Machine-learning estimates, not calculations

Compound  Symmetry  System  Method  Remark  Result
rhombohedral perovskite LaAlO3  -  single Cu interstitial and the Sb-on-Al substitution on neighbouring sites  ML-predicted HSE06  shallow levels aren't counted  ε(+1/-1) referenced to the valence band edge 4.84 eV
4H-SiC  -  Al_C substitution paired with Al substituting for Si  surrogate HSE06  shallow levels aren't counted  thermodynamic charge transition level (0/-1) from the valence band 1.58 eV
beta-Si3N4  P63/m  nearest-neighbor pair of an extra, interstitial hydrogen atom and phosphorus in place of one nitrogen atom  surrogate HSE06  shallow levels aren't counted  +1/-1 charge-state transition energy above the VBM 3.29 eV
tetragonal SrTiO3  I4/mcm  Na substituting for Ti next to an extra, interstitial N atom  surrogate HSE06  shallow levels aren't counted  energy of the +1/-1 transition above the valence band top 1.05 eV